Surrogate-model predictions

crystal  method  work per unit area to separate the interface into two free surfaces [J/m^2]
NbSe3(10-1)/Ir(111)  ML-predicted r²SCAN+rVV10  1.35